ML estimates for known or invented materials

| Formula | Symmetry | Case | Theory | Remark | Result |
|---|---|---|---|---|---|
| orthorhombic Rb2NaAlP2 | Ibam | - | ML-HSE06 | - | estimated band gap 2.32 eV |
| (015)-oriented orthorhombic V5InPt2 surface | Immm | - | ML-r2SCAN | - | work function 4.13 eV |
| monoclinic Cs3HfCl7 | Cm | - | ML-r2SCAN+rVV10 | - | estimated band gap 4.51 eV |
| wurtzite-stannite Cu2CdSiSe4 | - | - | ML-r2SCAN+rVV10, quasi-harmonic to first order | - | mean linear thermal expansion at 300 K by r2SCAN 9.3 10⁻⁶/K |
| orthorhombic NaEuPO4 | Cmcm | Eu antisite on the P site, in the growth that favours it most | ML-r2SCAN with HSE06 band edges | further charges may be stable | formation energy with Fermi level in mid gap 1.93 eV |
| SrZrxTi1−xO3 (x = 0.5)/LaScO3 heterojunction, pseudomorphic on Ba0.5Sr0.5TiO3(001) | - | - | an ML model of a dielectric-dependent hybrid + SOC | this method failed a lab check | electron barrier from the first layer into the second 1.82 eV |
| P63/mmc Zr3Al3C5(0001) on P3221 SiO2(10-10) | - | - | ML-r2SCAN+rVV10 | this method failed a lab check | work of separation 3.10 J/m² |
| hexagonal UCo3Be2 | P6/mmm | - | ML-r2SCAN | - | bulk modulus 162 GPa |